Estimated by a model fitted to DFT

[surrogate HSE06] diamond cubic Si (No. 227), Se_Si–Na_i complex: binding energy (positive if they attract) (Fermi level at the valence band's top) = -0.75 eV
[surrogate HSE06] monoclinic Ga2O3, C_O–F_i complex: binding energy (positive if they attract) (C_O(+2) + F_i(-1) → C_O–F_i(+1)) = 1.66 eV